Machine-learning estimates, not calculations

[ML-predicted r²SCAN+rVV10] Fm-3m Pt(111) on Fm-3m NaBr(100) (remark: this method failed a lab check: work of separation): interface separation energy = 0.65 J/m²
[ML-predicted r²SCAN+rVV10] Os(0001)/Ta₂O₅(110) (remark: this method failed a lab check: a work of adhesion's change between two substrates): work of interfacial separation per unit area = 1.47 J/m²
[ML-predicted r²SCAN+rVV10] Pm-3m VIr3(111) on P63/mmc Cd(0001): interface separation energy = 2.73 J/m²
[ML-predicted r²SCAN+rVV10] P-3m1 Sc2C(01-11) on Fm-3m Cu(100): interface separation energy = 2.59 J/m²
[ML-predicted r²SCAN+rVV10] rhombohedral PtCoO₂(11-20) on a tetragonal In(101) substrate: interface separation energy = 2.14 J/m²
[ML-predicted r²SCAN+rVV10] I41/amd Sn(101) on Fd-3m Si(100) (remark: this method failed a lab check: work of separation): interface separation energy = 1.51 J/m²
[ML-predicted r²SCAN+rVV10] cubic Ti₃AlN(100) on a cubic LaTe(100) substrate: interface separation energy = 1.26 J/m²
[ML-predicted r²SCAN+rVV10] trigonal BaMg₂As₂(0001) on a tetragonal CaWO₄(001) substrate: interface separation energy = 0.88 J/m²
[ML-predicted r²SCAN+rVV10] cubic SmRh(111) on a cubic YSe(100) substrate: interface separation energy = 1.87 J/m²
[ML-predicted r²SCAN+rVV10] R-3m Ti8C5(0001) on P63/mmc Ti2GaN(0001): interface separation energy = 5.96 J/m²
[ML-predicted r²SCAN+rVV10] Pm-3m KMgF3(110) on Pmc21 ScAlN2(010) [wurtzite (10-10)]: interface separation energy = 1.21 J/m²
[ML-predicted r²SCAN+rVV10] Ba(110)/Ta₂C(01−12) (remark: this method has passed no lab check, and failed one on pairs that react): work of interfacial separation per unit area = 1.76 J/m²
[ML-predicted r²SCAN+rVV10] P63/mmc Ti2AlC(0001) on Cmc21 Si2N2O(110) (remark: this method failed a lab check: work of separation): interface separation energy = 3.18 J/m²
[ML-predicted r²SCAN+rVV10] Fm-3m ZrB12(110) on F-43m CdSe(110) (remark: this method failed a lab check: work of separation): interface separation energy = 1.39 J/m²
[ML-predicted r²SCAN+rVV10] Ni(001)/TiC(001) (remark: this method has passed no lab check, and failed one on pairs that react): work of interfacial separation per unit area = 3.56 J/m²
[ML-predicted r²SCAN+rVV10] cubic SrMnO₃(111) on an orthorhombic Si₂N₂O(110) substrate: interface separation energy = 2.38 J/m²
[ML-predicted r²SCAN+rVV10] Sb(0001)/HfGeO₄(112) (remark: this method failed a lab check: a work of adhesion's change between two substrates): work of interfacial separation per unit area = 0.42 J/m²
[ML-predicted r²SCAN+rVV10] P63/mmc PdTe(10-10) on P63/mmc Ti3Al(20-21): interface separation energy = 2.77 J/m²
[ML-predicted r²SCAN+rVV10] P63/mmc Re(0001) on R-3 NaBiO3(0001) (remark: this method failed a lab check: work of separation): interface separation energy = 4.58 J/m²
[ML-predicted r²SCAN+rVV10] orthorhombic AgCuS(010) on a tetragonal MgGeP₂(001) substrate: interface separation energy = 1.4 J/m²
[ML-predicted r²SCAN+rVV10] tetragonal NbP(001) on a trigonal CaMg₂Bi₂(0001) substrate (remark: this method failed a lab check: work of separation): interface separation energy = 2 J/m²
[ML-predicted r²SCAN+rVV10] orthorhombic HfSi₂(010) on a cubic YIr₂(110) substrate: interface separation energy = 4.84 J/m²
[ML-predicted r²SCAN+rVV10] P63/mmc Sr(0001) on Pm-3m Cu3Au(110): interface separation energy = 2.46 J/m²
[ML-predicted r²SCAN+rVV10] cubic HoTl(110) on an orthorhombic YSi(010) substrate: interface separation energy = 1.72 J/m²
[ML-predicted r²SCAN+rVV10] hexagonal Zr(10-10) on a hexagonal SrPd₅(0001) substrate: interface separation energy = 5.01 J/m²
[ML-predicted r²SCAN+rVV10] hexagonal Zn(0001) on a cubic AcH₂(110) substrate: interface separation energy = 1.27 J/m²
[ML-predicted r²SCAN+rVV10] SnSe(100) (Pnma) on a hexagonal PrBr₃(10-10) substrate: interface separation energy = 0.25 J/m²
[ML-predicted r²SCAN+rVV10] hexagonal Pd₂Si(10-10) on a tetragonal YSi₂(103) substrate: interface separation energy = 2.61 J/m²
[ML-predicted r²SCAN+rVV10] tetragonal Cu₂ZnGeSe₄(101) on a tetragonal CuInSe₂(101) substrate: interface separation energy = 1.38 J/m²
[ML-predicted r²SCAN+rVV10] cubic NiAl(110) on a tetragonal AlInAs₂(112) [zincblende (110)] substrate (remark: this method failed a lab check: work of separation): interface separation energy = 1.55 J/m²
[ML-predicted r²SCAN+rVV10] cubic Cu(111) on a monoclinic Zn₂V₂O₇(110) substrate (remark: this method failed a lab check: work of separation): interface separation energy = 0.89 J/m²
[ML-predicted r²SCAN+rVV10] Pnma CoB(110) on Pm-3m CoGa(110): interface separation energy = 3.97 J/m²